{"compound": "MgAg(100) on top of BaO₂(001), fit 2", "method": "ML-r2SCAN+rVV10", "remark": "this method failed a lab check", "work of separation [J m-2]": 4.60}
{"compound": "HfRu(110) on top of Si(111)", "method": "ML-r2SCAN+rVV10", "remark": "this method failed a lab check", "work of separation [J m-2]": 3.60}
{"compound": "Tb(0001) on top of PrAlO₃(0001)", "method": "ML-r2SCAN+rVV10", "remark": "this method failed a lab check", "work of separation [J m-2]": 1.89}
{"compound": "Al(111) on top of InGaP₂(112) [zincblende (110)]", "method": "ML-r2SCAN+rVV10", "remark": "this method failed a lab check", "work of separation [J m-2]": 1.02}
{"compound": "Pm-3n Mo3Ge(110) on P42/mnm TiO2(100)", "method": "ML-r2SCAN+rVV10", "remark": "this method failed a lab check", "work of separation [J m-2]": 2.11}
{"compound": "Ta₂Se₃(101̄) on top of BaCu₂S₂(001)", "method": "ML-r2SCAN+rVV10", "remark": "this method failed a lab check", "work of separation [J m-2]": 0.73}
{"compound": "HgIn(112̄0) on top of AgAlSe₂(101)", "method": "ML-r2SCAN+rVV10", "remark": "this method failed a lab check", "work of separation [J m-2]": 0.73}
{"compound": "BaAg₅(0001) on top of As₂O₃(001) [C2/m]", "method": "ML-r2SCAN+rVV10", "remark": "this method failed a lab check", "work of separation [J m-2]": 0.57}
{"compound": "I4/mmm SrO2(001) on P63/mmc Cr2AlC(10-10)", "method": "ML-r2SCAN+rVV10", "remark": "this method failed a lab check", "work of separation [J m-2]": 2.63}
{"compound": "Nb₄AlC₃(0001) on top of Ba₂Bi₂O₅(100)", "method": "ML-r2SCAN+rVV10", "remark": "this method failed a lab check", "work of separation [J m-2]": 2.20}
{"compound": "LiCl(100) on top of Bi₂O₂Se(103)", "method": "ML-r2SCAN+rVV10", "remark": "this method failed a lab check", "work of separation [J m-2]": 0.42}
{"compound": "P21/c MoO2(100) on Immm Li2PdO2(001)", "method": "ML-r2SCAN+rVV10", "remark": "this method failed a lab check", "work of separation [J m-2]": 1.25}
{"compound": "CdSiAs₂(110) on top of Zn₂V₂O₇(111)", "method": "ML-r2SCAN+rVV10", "remark": "this method failed a lab check", "work of separation [J m-2]": 0.93}
{"compound": "MgSiN₂(010) on top of hexagonal CdSe(0001)A", "method": "ML-r2SCAN+rVV10", "remark": "this method failed a lab check", "work of separation [J m-2]": 0.84}
{"compound": "HfS₃(001) on top of Ba₃SnO(110)", "method": "ML-r2SCAN+rVV10", "remark": "this method failed a lab check", "work of separation [J m-2]": 1.23}
{"compound": "Immm Nb3B4(011) on P63/m Sr3GaN3(0001)", "method": "ML-r2SCAN+rVV10", "remark": "this method failed a lab check", "work of separation [J m-2]": 2.73}
{"compound": "Cu₃Sn(001) on top of Pb₂ZrTiO₆(110) [perovskite (100)]", "method": "ML-r2SCAN+rVV10", "remark": "this method failed a lab check", "work of separation [J m-2]": 0.90}
{"compound": "SrCN₂(011̄2) on top of SrS(100)", "method": "ML-r2SCAN+rVV10", "remark": "this method failed a lab check", "work of separation [J m-2]": 0.54}
{"compound": "Mo₅Ge₃(110) on top of InGaZnO₄(112̄0)", "method": "ML-r2SCAN+rVV10", "remark": "this method failed a lab check", "work of separation [J m-2]": 1.99}
{"compound": "InAs(100) on top of LaOBr(001)", "method": "ML-r2SCAN+rVV10", "remark": "this method failed a lab check", "work of separation [J m-2]": 0.30}
{"compound": "Ni₃P(100) on top of Sb(011̄5)", "method": "ML-r2SCAN+rVV10", "remark": "this method failed a lab check", "work of separation [J m-2]": 1.83}
{"compound": "Lu(0001) on top of AuSn(0001)", "method": "ML-r2SCAN+rVV10", "remark": "this method failed a lab check", "work of separation [J m-2]": 3.29}
{"compound": "SrO(100) on top of TiNiSn(110)", "method": "ML-r2SCAN+rVV10", "remark": "this method failed a lab check", "work of separation [J m-2]": 1.19}
{"compound": "Ba₂Nb₅O₉(001) on top of Lu₂Si₂O₇(110)", "method": "ML-r2SCAN+rVV10", "remark": "this method failed a lab check", "work of separation [J m-2]": 1.13}